Surrogate-model predictions

Task: estimate the ML-r2SCAN+rVV10 result for cubic ScPt(110)/hexagonal Mg(0001).
Answer: work of separation 1.9 J/m²

Q: What does ML-r2SCAN+rVV10 give for TaSi₂(0001) covered by Pt(111) (remark: this method has passed no lab check, and failed one on pairs that react)?
A: The work of separation is 4.5 J/m².

Q: What does ML-r2SCAN+rVV10 give for rhombohedral B(011̄2)/chalcopyrite CuBS₂(101)?
A: The work of separation is 2.3 J/m².

Task: estimate the ML-r2SCAN+rVV10 result for B2 PrMg(100)/cubic YP(100).
Answer: work of separation 1.7 J/m²

Q: What does ML-r2SCAN+rVV10 give for tetragonal FePt(001)/hexagonal Pr(0001)?
A: The work of separation is 4 J/m².

Q: What does ML-r2SCAN+rVV10 give for tetragonal FePt(101)/hexagonal PtSb(101̄0)?
A: The work of separation is 2 J/m².

Q: What does ML-r2SCAN+rVV10 give for thortveitite-type Lu₂Si₂O₇(110)/orthorhombic P(010)?
A: The work of separation is 0.3 J/m².

Task: estimate the ML-r2SCAN+rVV10 result for hexagonal Zr₅Al₃C(101̄0)/α-Th(110).
Answer: work of separation 2.4 J/m²